Approximate values from a learned model for possibly hypothetical materials:

We ran ML-r2SCAN with HSE06 band edges on ScAl3 on Ga2AsSb(001) (remark: this method failed a lab check) and found that its ΦBn is -0.04 eV.

We ran ML-r2SCAN with HSE06 band edges on MgAu on Si(110) (remark: this method failed a lab check) and found that its ΦBn is 0.65 eV.

When SnP3/AlSb(110) is calculated with ML-r2SCAN with HSE06 band edges (remark: this method failed a lab check), the ΦBn is 0.84 eV.

We ran ML-r2SCAN with HSE06 band edges on Pt2Sn3/6H-SiC(0001) (remark: this method failed a lab check) and found that its ΦBn is 1.35 eV.

We ran ML-r2SCAN with HSE06 band edges on Pt5Ga3/Si(001), with La segregation (remark: this method failed a lab check) and found that its ΦBn is 0.51 eV.

When ScCu2Ga/AlGaN2(10-10) is calculated with ML-r2SCAN with HSE06 band edges (remark: this method failed a lab check), the ΦBn is 1.68 eV.

When NbB2 on Ga2AsSb(001) is calculated with ML-r2SCAN with HSE06 band edges (remark: this method failed a lab check), the ΦBn is 0.08 eV.

When YPt3/AlGaAs2(001) is calculated with ML-r2SCAN with HSE06 band edges (remark: this method failed a lab check), the ΦBn is 0.87 eV.

We ran ML-r2SCAN with HSE06 band edges on TiCu2Al/InGaP2(001) (remark: this method failed a lab check) and found that its ΦBn is 0.64 eV.

We ran ML-r2SCAN with HSE06 band edges on NbPt2 on Si(110) (remark: this method failed a lab check) and found that its ΦBn is 0.66 eV.

When Nb3Au2/GaAs(001) is calculated with ML-r2SCAN with HSE06 band edges (remark: this method failed a lab check), the ΦBn is 0.62 eV.

When LaPd5 on AlGaAs2(001) is calculated with ML-r2SCAN with HSE06 band edges (remark: this method failed a lab check), the ΦBn is 0.99 eV.

When ScCu2Ga/GaAs(110) is calculated with ML-r2SCAN with HSE06 band edges (remark: this method failed a lab check), the ΦBn is 0.37 eV.

We ran ML-r2SCAN with HSE06 band edges on VNi2Ga/ZnO(10-10) (remark: this method failed a lab check) and found that its ΦBn is -0.18 eV.

When Ta5Si3/O-terminated diamond(111) is calculated with ML-r2SCAN with HSE06 band edges (remark: this method failed a lab check), the ΦBn is 3.29 eV.

We ran ML-r2SCAN with HSE06 band edges on LaIr5 on α-Ga2O3(0001) (remark: this method failed a lab check) and found that its ΦBn is 0.88 eV.

We ran ML-r2SCAN with HSE06 band edges on IrSn2/6H-SiC(0001) (remark: this method failed a lab check) and found that its ΦBn is 1.30 eV.

When Nb3Sn/O-terminated diamond(111) is calculated with ML-r2SCAN with HSE06 band edges (remark: this method failed a lab check), the ΦBn is 3.86 eV.

When AuCu3/4H-SiC(000-1) is calculated with ML-r2SCAN with HSE06 band edges (remark: this method failed a lab check), the ΦBn is 1.39 eV.

When ScNi2 on 6H-SiC(000-1) is calculated with ML-r2SCAN with HSE06 band edges (remark: this method failed a lab check), the ΦBn is 0.98 eV.

When ScPd/Si(001), with Ag segregation is calculated with ML-r2SCAN with HSE06 band edges (remark: this method failed a lab check), the ΦBn is 0.23 eV.

We ran ML-r2SCAN with HSE06 band edges on RuO2/4H-SiC(000-1) (remark: this method failed a lab check) and found that its ΦBn is 1.96 eV.

When W/AlGaN2(000-1) is calculated with ML-r2SCAN with HSE06 band edges (remark: this method failed a lab check), the ΦBn is 1.82 eV.

We ran ML-r2SCAN with HSE06 band edges on Hf3Ge2 on GaAs(110) (remark: this method failed a lab check) and found that its ΦBn is 0.52 eV.

We ran ML-r2SCAN with HSE06 band edges on TiIr3/InGaP2(001) (remark: this method failed a lab check) and found that its ΦBn is 0.76 eV.

We ran ML-r2SCAN with HSE06 band edges on VGe2 on 3C-SiC(110) (remark: this method failed a lab check) and found that its ΦBn is 0.53 eV.

When HfPd3 on Si(110), with segregated S is calculated with ML-r2SCAN with HSE06 band edges (remark: this method failed a lab check), the ΦBn is 0.42 eV.

When Mo3Os/3C-SiC(001) is calculated with ML-r2SCAN with HSE06 band edges (remark: this method failed a lab check), the ΦBn is 0.54 eV.

When TaB on AlN(0001) is calculated with ML-r2SCAN with HSE06 band edges (remark: this method failed a lab check), the ΦBn is 2.75 eV.

When MoIr3/Ge(111) is calculated with ML-r2SCAN with HSE06 band edges (remark: this method failed a lab check), the ΦBn is 0.64 eV.

When V2AlC/InGaP2(110) is calculated with ML-r2SCAN with HSE06 band edges (remark: this method failed a lab check), the ΦBn is 0.61 eV.

When V3Sn/SiGe(001) is calculated with ML-r2SCAN with HSE06 band edges (remark: this method failed a lab check), the ΦBn is 0.62 eV.